Machine-learning estimates, not calculations

{"formula": "cubic LaMg(110) on top of antifluorite sodium oxide (111)", "xc": "ML-predicted r²SCAN+rVV10", "remark": "this method failed a lab check: work of separation", "separation work [J/m²]": 0.81}
{"formula": "I4/mcm Hf2Ge(211) on Fm-3m NdS(100)", "xc": "ML-predicted r²SCAN+rVV10", "separation work [J/m²]": 1.51}
{"formula": "orthorhombic perovskite SrNbO3(100) on top of orthorhombic barium chloride (100)", "xc": "ML-predicted r²SCAN+rVV10", "remark": "this method failed a lab check: work of separation", "separation work [J/m²]": 0.53}
{"formula": "Pbcn W2C(101) on P63/mmc Ti2InN(10-10)", "xc": "ML-predicted r²SCAN+rVV10", "separation work [J/m²]": 2.56}
{"formula": "cubic LaNi2(110) on top of A15 Nb3Au(110)", "xc": "ML-predicted r²SCAN+rVV10", "separation work [J/m²]": 4.26}
{"formula": "Ce(001) on Al-ended V2AlC(0001) (211 MAX structure)", "xc": "ML-predicted r²SCAN+rVV10", "remark": "this method has passed no lab check, and failed one on pairs that react", "ideal work of separation (W_sep) [J/m²]": 2.6}
{"formula": "tetragonal niobium arsenide (001) on top of cubic ruthenium disulfide (100)", "xc": "ML-predicted r²SCAN+rVV10", "remark": "this method failed a lab check: work of separation", "separation work [J/m²]": 3.03}
{"formula": "body-centered cubic vanadium(110) on top of rhombohedral KErS2(10-14)", "xc": "ML-predicted r²SCAN+rVV10", "remark": "this method failed a lab check: work of separation", "separation work [J/m²]": 1.57}
{"formula": "trigonal nickel ditelluride (0001) on top of orthorhombic yttrium monosilicide (111)", "xc": "ML-predicted r²SCAN+rVV10", "separation work [J/m²]": 1.3}
{"formula": "P63/mmc Ti2AlN(10-10) on Pnnm CaBr2(100)", "xc": "ML-predicted r²SCAN+rVV10", "remark": "this method failed a lab check: work of separation", "separation work [J/m²]": 0.45}
{"formula": "cubic nickel monoaluminide (111) on top of tetragonal copper gallium diselenide (110)", "xc": "ML-predicted r²SCAN+rVV10", "remark": "this method failed a lab check: work of separation", "separation work [J/m²]": 1.7}
{"formula": "palladium(001) deposited on wurtzite-type gallium nitride (11−20)", "xc": "ML-predicted r²SCAN+rVV10", "remark": "this method failed its lab check", "ideal work of separation (W_sep) [J/m²]": 2.3}
{"formula": "bct indium(101) on top of hexagonal perovskite Ba5Ta4O15(0001)", "xc": "ML-predicted r²SCAN+rVV10", "remark": "this method failed a lab check: work of separation", "separation work [J/m²]": 0.47}
{"formula": "Pbca PdSe2(001) on Fm-3m CrN(100)", "xc": "ML-predicted r²SCAN+rVV10", "separation work [J/m²]": 0.97}
{"formula": "FeB-type zirconium monogermanide (001) on top of trigonal Zr5Te6(10-10)", "xc": "ML-predicted r²SCAN+rVV10", "separation work [J/m²]": 1.82}
{"formula": "tetragonal NbPd3(001) on top of L12 ThRh3(100)", "xc": "ML-predicted r²SCAN+rVV10", "separation work [J/m²]": 5.16}
{"formula": "I4/mmm Pt2Si(112) on Fm-3m Ir(111)", "xc": "ML-predicted r²SCAN+rVV10", "separation work [J/m²]": 3.81}
{"formula": "tetragonal pentamolybdenum trisilicide (101) on top of tetragonal cadmium tin arsenide (110)", "xc": "ML-predicted r²SCAN+rVV10", "remark": "this method failed a lab check: work of separation", "separation work [J/m²]": 2.08}
{"formula": "Ce(001) on AlF3(10−10) (rhombohedral trifluoride structure)", "xc": "ML-predicted r²SCAN+rVV10", "remark": "this method failed a lab check: a work of adhesion's change between two substrates", "ideal work of separation (W_sep) [J/m²]": 1.47}
{"formula": "CrB-type nickel monoboride (010) on top of orthorhombic titanium digermanide (111)", "xc": "ML-predicted r²SCAN+rVV10", "separation work [J/m²]": 2.13}
{"formula": "NaCl-type terbium monotelluride (100) on top of tetragonal lead tetrafluoride (001)", "xc": "ML-predicted r²SCAN+rVV10", "remark": "this method failed a lab check: work of separation", "separation work [J/m²]": 5.09}
{"formula": "α-Al(111) on top of trigonal dititanium oxide (10-10)", "xc": "ML-predicted r²SCAN+rVV10", "separation work [J/m²]": 3.92}
{"formula": "F-43m CdS(110) on P4/nmm LaCuOS(102)", "xc": "ML-predicted r²SCAN+rVV10", "separation work [J/m²]": 0.83}
{"formula": "I41/amd WB(001) on P43212 Y2Ge2O7(001)", "xc": "ML-predicted r²SCAN+rVV10", "remark": "this method failed a lab check: work of separation", "separation work [J/m²]": 1.29}
{"formula": "α-Al(111) on top of hexagonal indium nitride (0001)A", "xc": "ML-predicted r²SCAN+rVV10", "remark": "this method failed a lab check: work of separation", "separation work [J/m²]": 2.6}
{"formula": "cubic yttrium monoselenide (100) on top of tetragonal ditungsten boride (211)", "xc": "ML-predicted r²SCAN+rVV10", "separation work [J/m²]": 2.28}
{"formula": "fcc copper(111) on top of orthorhombic phosphorus(010)", "xc": "ML-predicted r²SCAN+rVV10", "remark": "this method failed a lab check: work of separation", "separation work [J/m²]": 1.51}
{"formula": "hexagonal thulium(0001) on top of hexagonal magnesium telluride (10-10)", "xc": "ML-predicted r²SCAN+rVV10", "remark": "this method failed a lab check: work of separation", "separation work [J/m²]": 1.25}
{"formula": "P-3m1 SrZn2P2(0001) on Pbam Pb3O4(100)", "xc": "ML-predicted r²SCAN+rVV10", "separation work [J/m²]": 0.76}
{"formula": "fluorite-type PtIn2(110) on top of D03 LaMg3(110)", "xc": "ML-predicted r²SCAN+rVV10", "separation work [J/m²]": 2.08}
{"formula": "I4/mmm Ba2ZrS4(001) on Fm-3m NaF(100)", "xc": "ML-predicted r²SCAN+rVV10", "separation work [J/m²]": 0.35}
{"formula": "hexagonal Sc5Si3(0001) on top of cubic hafnium carbide (100)", "xc": "ML-predicted r²SCAN+rVV10", "separation work [J/m²]": 1.98}